Estimates from a network trained on simulations (not simulated directly):

When Al and Ge on each other's sites in CuAlGeSe4 [I-4] (charge: 0) is calculated with ML-r2SCAN meta-GGA, the close anti-site pair energy is 0.42 eV.
We ran ML-r2SCAN+rVV10 on C2H6MnO6P2 [P-1] and found that its effective mass of a hole (m*_h) is 21.4 m₀.
When a (11-2) slab of La₂SiMnO₆ [#14] is calculated with ML-r2SCAN+U, the E_surf is 1.07 J/m2.
We ran ML-r2SCAN meta-GGA on NbSn₂ on ZnO(10-10) and found that its areal energy density of the interface is 0.55 J/m2.
We ran ML-r2SCAN+rVV10 with HSE06 band edges on F-43m ZnS(100) on Imma MgB7(011) and found that its valence band offset of ZnS with respect to MgB₇ is -0.97 eV.
We ran ML-r2SCAN with hybrid band edges on the a-Si₀.₉B₀.₁O₁.₉₅/InGaAs₂ heterojunction (remark: a learned potential made the glass; this method failed a lab check) and found that its conduction band offset of Si₀.₉B₀.₁O₁.₉₅ with respect to InGaAs₂ is 4.71 eV.
When amorphous silicon aluminum oxide (Al/(Si+Al) = 0.22) is calculated with ML-r2SCAN+rVV10 (remark: a learned potential made the glass), the elastic modulus is 74 GPa.
We ran ML-r2SCAN+rVV10 with HSE06 band edges on I-42d CuInSe2(101) on P212121 GeF2(100) and found that its valence band offset of CuInSe₂ with respect to GeF₂ is 1.86 eV.
When a (001) slab of CaPt₃O₆ [#71] is calculated with ML-r2SCAN meta-GGA, the E_surf is 1.24 J/m2.
When BaSrCaH₄Cl₂ [#107] is calculated with ML-r2SCAN meta-GGA, the mean κ_lat at 300 K with no phonon–isotope scattering (r2SCAN phonon BTE) is 2.65 W/mK.
We ran ML-PBEsol + SOC on Cu₆Ni₅Ge₄ [#140] and found that its electron-phonon resistivity at 300 K is 22.8 micro-ohm cm.
When Ba₆V₃Pd₈Pt₄ [#221] is calculated with ML-r2SCAN meta-GGA, the predicted band-gap energy is 0.00 eV.